Estimated by a model fitted to DFT

Calculations on F at an interstitial site as a nearest neighbour of Ag substituting for Sn in tetragonal SnO with ML-HSE06 yield a defect-pair binding energy for Ag_Sn(0) + F_i(0) → Ag_Sn–F_i(0) of 0.61 eV.